{"compound": "SnIn8Be2Se3S13", "space_group": "R3m, rhombohedral", "method": "ML-r2SCAN", "shear modulus [GPa]": 27}
{"compound": "GaRuHo", "space_group": "P-3m1, trigonal", "method": "ML-r2SCAN", "shear modulus [GPa]": 33}
{"compound": "ordered Ga0.5Al0.5As0.5P0.5", "space_group": "R3m, rhombohedral", "method": "ML-r2SCAN+rVV10", "shear modulus [GPa]": 50}
{"compound": "YScZn10", "space_group": "Pmmm", "method": "ML-r2SCAN", "shear modulus [GPa]": 57}